ML estimates for possibly hypothetical materials:

Q: What does ML-r²SCAN give for NaH3As2O7 (#63)?
A: The bulk elastic modulus is 42.3 GPa.

Task: estimate the ML-r²SCAN result for CoTiPd2 (P4/mmm).
Answer: bulk elastic modulus 186 GPa

Task: estimate the ML-r²SCAN result for Y2AuMg (#221).
Answer: bulk elastic modulus 64 GPa

Task: estimate the ML-r²SCAN result for Ru63Sn (#42).
Answer: bulk elastic modulus 339 GPa

Task: estimate the ML-r2SCAN+rVV10 result for CaCuRe2Cl12 (#92).
Answer: bulk elastic modulus 19.8 GPa

Task: estimate the ML-PBEsol result for Au2AgGe (#225).
Answer: bulk elastic modulus 123 GPa

Q: What does ML-r²SCAN give for TaWBaGa (F-43m)?
A: The bulk elastic modulus is 74 GPa.

Q: What does ML-r2SCAN+rVV10 give for Mn5AgAs2 (Pmmn)?
A: The bulk elastic modulus is 78 GPa.

Task: estimate the ML-r²SCAN result for PoO2 (Ima2).
Answer: bulk elastic modulus 68 GPa

Q: What does ML-r2SCAN+D4 give for MgMnSnS4 (Imma)?
A: The bulk elastic modulus is 69 GPa.

Q: What does ML-r2SCAN+rVV10 give for LiHf8Ga8Ag7S32 (R3m)?
A: The bulk elastic modulus is 69 GPa.

Task: estimate the ML-r2SCAN+U result for CaLa2MgFe4O12 (#18).
Answer: bulk elastic modulus 172 GPa

Q: What does ML-r²SCAN give for Os2AlSi (#225)?
A: The bulk elastic modulus is 290 GPa.

Task: estimate the ML-r²SCAN result for CaEuPt2P2 (#187).
Answer: bulk elastic modulus 99 GPa

Q: What does ML-r²SCAN give for Hf4Th4C7N3 (#71)?
A: The bulk elastic modulus is 197 GPa.

Task: estimate the ML-r²SCAN result for Sr2Zn5Si (Cmcm).
Answer: bulk elastic modulus 53 GPa